Source of all values: a machine-learned model estimating the named method's output, not calculations or measurements. Some random noise has been added.

What does ML-r2SCAN+rVV10 give for the work of separation (relaxed separated slabs minus the joined interface, per unit area, with the impurity on its preferred side) of a film of Al₃Sc(111) on NbB(010) (CrB type) with 9.6 atoms of F per square nanometre at the interface (remark: this method has passed no lab check, and failed one on pairs that react)? 1.49 J/m^2.
The predicted complex binding energy (positive if bound) for neutral pair from neutral constituents for C on Si's site next to interstitial Sc in diamond cubic Si (Fd-3m), using ML-HSE06, is 0.0 eV.
The ML-HSE06 prediction for the binding energy of the complex for neutral defects (energy released on pairing) of the Sb_C–Ga_C complex in diamond (carbon) is about 2.65 eV.
Based on ML-HSE06, the binding energy (positive if they attract) (between neutral defects) for manganese incorporated on the gallium sublattice neighboring rhenium incorporated on the gallium sublattice in beta-Ga2O3 (C2/m, no. 12) is estimated at about 0.6 eV.
With the ML-r2SCAN+rVV10 functional, the separation energy per unit area (after relaxation, impurity kept on the side that minimizes the energy) for the Cr(110)/WB(112) (α-MoB type) stack with Cr at a coverage of 0.42 ML between the layers (remark: this method has passed no lab check, and failed one on pairs that react) works out to 3.7 J/m^2.
We report the ML-HSE06 total binding energy (energy released on assembling the neutral cluster from isolated neutral defects) for a vacancy whose nearest neighbours include three Ga in diamond-cubic Ge as 1.5 eV.
This section concerns Be on a host lattice site at the buried interface of Hf₅Si₃-covered Si(111) (remark: an idealized interface), whose segregation energy in ML-r2SCAN is -1.85 eV.
